Approximate values from a learned model for real and hypothetical materials (not first-principles results)

[ML-DFT (r2SCAN)] Rb3Y2GaF12 (space group P-1): r2SCAN high-frequency relative permittivity = 2.11
[ML-r2SCAN and r2SCAN+rVV10] BaLaAgSeO₂ (space group Cmcm, orthorhombic): high-frequency dielectric constant = 5.32